Learned estimates of DFT results (not first-principles results):

ML-DFT-r2SCAN run on La2AuGa3 (Fmmm), (011) surface finished: work function = 3.19 eV